Predictions of a model fitted to DFT for materials that may not exist (not simulated directly)

ML-r2SCAN with HSE06 band edges gives a vanadium-on-Sn substitution in BaSnBr6 in R-3 (remark: further charges may be stable) a (0/+1) donor level above the valence band of 0.83 eV.